Estimated by a model fitted to DFT

formula, method, remark, W_sep [J/m²]
Sr2Nb5O9(001) [P4/mmm] on As2Te3(100) [C2/m], ML-estimated r²SCAN+rVV10, this method failed a lab check: work of separation, 0.81
ThRh3(110) [Pm-3m] on AgCoO2(10-10) [P63/mmc], ML-estimated r²SCAN+rVV10, this method failed a lab check: work of separation, 2.56
Zr5Te4(100) [I4/m] on Be(0001) [P63/mmc], ML-estimated r²SCAN+rVV10, -, 0.72
Al(111) coating on RuO2(110), ML-estimated r²SCAN+rVV10, "this method has passed no lab check, and failed one on pairs that react", 3.48
MgSc2S4(110) [Fd-3m] on Ga2Se3(010) [Cc], ML-estimated r²SCAN+rVV10, -, 0.67
TaB2(10-12) [P6/mmm] on BaZnO2(10-12) [P3121], ML-estimated r²SCAN+rVV10, this method failed a lab check: work of separation, 2.5
Pd3S(001) [Cmcm] on MgB2(10-11) [P6/mmm], ML-estimated r²SCAN+rVV10, -, 2.64
CsICl2(01-12) [R-3m] on SrAs(10-10) [P-62m], ML-estimated r²SCAN+rVV10, -, 1.38
P63/mmc Ti(0001) on I41md NbAs(001), ML-estimated r²SCAN+rVV10, -, 4.81
TmAu(100) [Pm-3m] on Pt(110) [Fm-3m], ML-estimated r²SCAN+rVV10, -, 5.12
CoB(110) [Pnma] on YPt3(100) [Pm-3m], ML-estimated r²SCAN+rVV10, -, 4.27
Rh2S3(010) [Pbcn] on MgRh2O4(110) [Fd-3m], ML-estimated r²SCAN+rVV10, -, 2.18
SrZrO3(110) [Pm-3m] on Pb2OClF(010) [Cmme], ML-estimated r²SCAN+rVV10, -, 0.88
Ti5Se4(110) [I4/m] on CdO(100) [Fm-3m], ML-estimated r²SCAN+rVV10, this method failed a lab check: work of separation, 1.82
SnF3(100) [Fm-3m] on MgBe2N2(0001) [P-3m1], ML-estimated r²SCAN+rVV10, -, 0.55
Fm-3m Th(111) on R-3c Al2O3(0001), ML-estimated r²SCAN+rVV10, this method failed a lab check: work of separation, 1.78
Cu(111) [Fm-3m] on CeO2(110) [Fm-3m], ML-estimated r²SCAN+rVV10, this method failed a lab check: work of separation, 1.11
Co(0001) on GaN(10−10) (wurtzite structure), ML-estimated r²SCAN+rVV10, this method failed its lab check, 2.42
Ni3P(100) [I-4] on Pd3Sn(100) [Pm-3m], ML-estimated r²SCAN+rVV10, -, 3.24
Cmcm ScGe(111) on Pnma HfSi(210), ML-estimated r²SCAN+rVV10, -, 2.36
Fm-3m Cu(100) on Pm-3m Ca3SnO(110), ML-estimated r²SCAN+rVV10, this method failed a lab check: work of separation, 1.4
CuTe(001) [Pmmn] on TiTc(100) [Pm-3m], ML-estimated r²SCAN+rVV10, -, 2.11
K(110) [Im-3m] on Sr2TiO4(001) [I4/mmm], ML-estimated r²SCAN+rVV10, this method failed a lab check: work of separation, 0.29
V3Ge(100) [Pm-3n] on Ca2Ge(100) [Pnma], ML-estimated r²SCAN+rVV10, this method failed a lab check: work of separation, 1.82
W(100) [Im-3m] on Nb2C(100) [Pnma], ML-estimated r²SCAN+rVV10, -, 5.86
WC(10-10) [P-6m2] on W(110) [Pm-3n], ML-estimated r²SCAN+rVV10, -, 5.63
R-3m PdCoO2(01-15) on P41212 SiO2(001), ML-estimated r²SCAN+rVV10, this method failed a lab check: work of separation, 2.01
Pt3Si(11-1) [C2/m] on InBO3(10-11) [R-3c], ML-estimated r²SCAN+rVV10, this method failed a lab check: work of separation, 1.11
CuAu(101) on C-ended WC(0001) (tungsten carbide structure), ML-estimated r²SCAN+rVV10, "this method has passed no lab check, and failed one on pairs that react", 3.27
Cmcm ScSi(010) on Pmmn Ag3Sn(001), ML-estimated r²SCAN+rVV10, -, 1.72
Ti2C(100) [Fd-3m] on InP(110) [F-43m], ML-estimated r²SCAN+rVV10, this method failed a lab check: work of separation, 2.3
MoO2(100) [P42/mnm] on Mg2Sn(110) [Fm-3m], ML-estimated r²SCAN+rVV10, this method failed a lab check: work of separation, 1.7